Machine-learning estimates, not calculations

Pm-3m MgAu(100) on Pm-3m VTc(110) by ML-predicted r2SCAN+rVV10 -> separation work 2.99 J m-2